AgZnInS3 in Cm, no. 8 by ML-r2SCAN -> energy of the next conduction band above the lowest one 2.0 eV
Sr4AlSbO8 in Cmmm, no. 65 by ML-r2SCAN -> energy of the next conduction band above the lowest one 1.6 eV
ordered Cs5.25Rb0.75GdI9 in C2/m, no. 12 by ML-r2SCAN+rVV10 -> energy of the next conduction band above the lowest one 0.0 eV
Ta3SeCl7 in P3m1, no. 156 by ML-r2SCAN+rVV10 -> energy of the next conduction band above the lowest one 0.8 eV
RhSeBr in F-43m, no. 216 by ML-r2SCAN -> energy of the next conduction band above the lowest one 0.5 eV
SrAgCrTe3 in P2_1/m, no. 11 by ML-r2SCAN+rVV10 -> energy of the next conduction band above the lowest one 0.1 eV
Tl3S2 in P2_1/m, no. 11 by ML-r2SCAN+rVV10 -> energy of the next conduction band above the lowest one 0.2 eV
Na3Co(NO2)6 in Fm-3, no. 202 by ML-r2SCAN+U -> energy of the next conduction band above the lowest one 0.0 eV
C7H12INO6 in P-1, no. 2 by ML-r2SCAN+rVV10 -> energy of the next conduction band above the lowest one 0.1 eV
Sr4CaHgF12 in P2/c, no. 13 by ML-r2SCAN -> energy of the next conduction band above the lowest one 0.8 eV
Si18H22N2O4 in Cmc2_1, no. 36 by ML-r2SCAN+rVV10 -> energy of the next conduction band above the lowest one 0.0 eV
Na2PdH6 in Fm-3m, no. 225 by ML-r2SCAN -> energy of the next conduction band above the lowest one 3.6 eV
TlVO(SO4)2 in P212121 by ML-r2SCAN -> energy of the next conduction band above the lowest one 0.0 eV
Rb4CaTl9CuBr28 in P-1, no. 2 by ML-r2SCAN+rVV10 -> energy of the next conduction band above the lowest one 0.8 eV
K2LiLuF6 in Fm-3m, no. 225 by ML-r2SCAN -> energy of the next conduction band above the lowest one 1.8 eV
K2Cd2TeO6 in C2/m, no. 12 by ML-r2SCAN -> energy of the next conduction band above the lowest one 3.3 eV